# Values estimated by a neural network (not first-principles results)

compound  method  remark  ΔE_form [eV/atom]
amorphous Ta87Ti13 oxynitride with 28% N  ML-r²SCAN  a learned potential made the glass  -2.21
a-GeSrOxNy (Ge:Sr = 95:5, O:N = 91:9)  ML-r²SCAN  a learned potential made the glass  -1.99
amorphous Sb9Si9Te73Se9  ML-r²SCAN+D3  a learned potential made the glass  0.03
a-As19S52Se29  ML-r²SCAN+D3  a learned potential made the glass  0.04
a-Sb15Se68Si17  ML-r²SCAN+D3  a learned potential made the glass  -0.28
a-SiMgOxNy (Si:Mg = 77:23, O:N = 63:37)  ML-r²SCAN  a learned potential made the glass  -2.15
a-TeYSrOxNy (Te:Y:Sr = 57:24:19, O:N = 93:7)  ML-r²SCAN  a learned potential made the glass  -2.13
a-AlSiOxNy (Al:Si = 57:43, O:N = 84:16)  ML-r²SCAN  a learned potential made the glass  -2.68
a-SiTaOxNy (Si:Ta = 85:15, O:N = 78:22)  ML-r²SCAN  a learned potential made the glass  -2.41
a-LaSiOxNy (La:Si = 67:33, O:N = 76:24)  ML-r²SCAN  a learned potential made the glass  -2.93
a-Ga18S17Se65  ML-r²SCAN+D3  a learned potential made the glass  -0.19
amorphous Al50Sc29Ga21 oxide  ML-r²SCAN  a learned potential made the glass  -3.09
a-As12Ga5Ge12Se39Te32  ML-r²SCAN+D3  a learned potential made the glass  -0.07
amorphous Si8Se52Te40  ML-r²SCAN+D3  a learned potential made the glass  -0.01
amorphous Si56Sr24Al20 oxynitride with 21% N  ML-r²SCAN  a learned potential made the glass  -2.66
amorphous As29Ge10Si4Te49Se8  ML-r²SCAN+D3  a learned potential made the glass  0.07